Estimated by a model fitted to DFT

KNdS2(10-14) deposited on Ba2PdF6(100)
functional: surrogate r2SCAN+rVV10
separation work: 1.03 J/m²

Mo2C(111) deposited on VP(10-10)
functional: surrogate r2SCAN+rVV10
separation work: 3.36 J/m²

Rh(001) on LiTaO3(11−20) (lithium niobate structure)
functional: surrogate r2SCAN+rVV10
remark: this method failed a lab check: a work of adhesion's change between two substrates
ideal work of separation (W_sep): 1.66 J/m²

cubic BN(110) deposited on LiOH(001)
functional: surrogate r2SCAN+rVV10
separation work: 0.39 J/m²

Cu2O(110) deposited on HfS2(0001)
functional: surrogate r2SCAN+rVV10
separation work: 0.87 J/m²

BaI2(001) deposited on BeO(10-10)
functional: surrogate r2SCAN+rVV10
separation work: 0.45 J/m²

P4/mcc TaTe4(110) on Pm-3m VRh3(110)
functional: surrogate r2SCAN+rVV10
separation work: 2.67 J/m²

Pa(110) deposited on Ni3P(110)
functional: surrogate r2SCAN+rVV10
separation work: 3.81 J/m²